Q: What does ML-r2SCAN+rVV10 give for the 1L-SnSe/Nb(110) interface?
A: The unrelaxed separation energy per unit area is 4.10 J/m².

Q: What does ML-r2SCAN+rVV10 give for the 1L-MoSSe (S side down)/Sb(0001) interface?
A: The unrelaxed separation energy per unit area is 0.26 J/m².

Q: What does ML-r2SCAN+rVV10 give for monolayer α-In2Se3 (tetrahedral In down) on VS2?
A: The unrelaxed separation energy per unit area is 0.25 J/m².

Task: estimate the ML-r2SCAN+rVV10 result for the 1L-WSe₂/MoSi₂(110) interface.
Answer: unrelaxed separation energy per unit area 0.63 J/m²

Task: estimate the ML-r2SCAN+rVV10 result for monolayer α-In2Se3 (octahedral In down) on TiN(110).
Answer: unrelaxed separation energy per unit area 3.06 J/m²

Q: What does ML-r2SCAN+rVV10 give for the 1L-HfS₂/Mo(111) interface?
A: The unrelaxed separation energy per unit area is 2.15 J/m².

Q: What does ML-r2SCAN+rVV10 give for the 1L-GaS/Bi(011̄2) interface?
A: The unrelaxed separation energy per unit area is 0.27 J/m².

Q: What does ML-r2SCAN+rVV10 give for the 1L-ZrSe₂/Ni(111) interface?
A: The unrelaxed separation energy per unit area is 1.33 J/m².